Machine-learning estimates, not calculations

cubic InTe(100) grown on cubic PbTiO<sub>3</sub>(100) by ML-r2SCAN+rVV10 (remark: this method failed a lab check: work of separation) → work of separation 0.56 J/m^2
hexagonal Pt<sub>2</sub>B(0001) grown on monoclinic MoO<sub>2</sub>(10-1) by ML-r2SCAN+rVV10 → work of separation 1.2 J/m^2
hexagonal Zr(10-11) grown on cubic InTe(111) by ML-r2SCAN+rVV10 → work of separation 2.44 J/m^2
hexagonal Ti(10-11) grown on tetragonal MgH<sub>2</sub>(101) by ML-r2SCAN+rVV10 (remark: this method failed a lab check: work of separation) → work of separation 2.3 J/m^2
I4/mmm Cs2HgO2(001) on Imma Zn2SnO4(001) [spinel (100)] by ML-r2SCAN+rVV10 → work of separation 1.07 J/m^2
orthorhombic IrGe(101) grown on monoclinic Sc<sub>2</sub>Si<sub>2</sub>O<sub>7</sub>(010) by ML-r2SCAN+rVV10 (remark: this method failed a lab check: work of separation) → work of separation 1.18 J/m^2
I4/mmm BaO2(001) on Fm-3m Rb2O(110) by ML-r2SCAN+rVV10 → work of separation 0.5 J/m^2
cubic PtSn<sub>2</sub>(111) grown on trigonal MgI<sub>2</sub>(0001) by ML-r2SCAN+rVV10 (remark: this method failed a lab check: work of separation) → work of separation 0.25 J/m^2
orthorhombic YSi(111) grown on orthorhombic Hf<sub>3</sub>AlN(001) by ML-r2SCAN+rVV10 → work of separation 2.47 J/m^2
monoclinic BiVO<sub>4</sub>(010) grown on rhombohedral ZnPdF<sub>6</sub>(01-12) by ML-r2SCAN+rVV10 → work of separation 0.97 J/m^2
Os(0001) on fluorite-type CoSi<sub>2</sub>(110) by ML-r2SCAN+rVV10 (remark: this method has passed no lab check, and failed one on pairs that react) → work of separation 4.51 J/m^2
tetragonal TaNi<sub>2</sub>(110) grown on cubic YbHg(111) by ML-r2SCAN+rVV10 → work of separation 2.63 J/m^2